Approximate values from a learned model for known or invented materials (not simulated directly).

| crystal | symmetry | theory | hole mass [m_e] |
|---|---|---|---|
| NpScCu2Te4 | Pmmm | ML-r²SCAN+rVV10 | 0.43 |
| CuRe2O8 | P-1 | ML-r²SCAN+rVV10 | 12.1 |
| CuClF5 | P-1 | ML-r2SCAN meta-GGA | 5.2 |
| NaPuLaO8Se | I-4 | ML-r2SCAN meta-GGA | 16.2 |
| Sn2(PO4)Cl | Ama2 | ML-r²SCAN+rVV10 | 0.83 |
| LaOS | I4/mmm | ML-r²SCAN+U | 1.07 |
| Y2MgSnO6 | R3 | ML-r2SCAN meta-GGA | 4.0 |
| InMg3N3 | P4_2/nmc | ML-r2SCAN meta-GGA | 1.46 |
| K3NdSi3O10H2 | Pnma | ML-r2SCAN meta-GGA | 12.5 |
| AgCd2InS4 | I-42m | ML-r2SCAN meta-GGA | 1.00 |
| NiBiNa4S6 | C2 | ML-r²SCAN+U | 4.1 |
| GaNiS2 | I2_12_12_1 | ML-r²SCAN+rVV10 | 1.68 |
| C3H10HgI3N | P2_1/c | ML-r²SCAN+rVV10 | 1.96 |
| Li6MgCeO6 | P-31c | ML-r2SCAN meta-GGA | 3.17 |
| C14H10N4O6Te | P-1 | ML-r²SCAN+rVV10 | 6.3 |
| C3H5Cl3MnN2 | C2/c | ML-r²SCAN+rVV10 | 15.9 |